## monoclinic Cu2Ga2SSe3 (C2)
ML-r2SCAN results
static relative permittivity: 11.3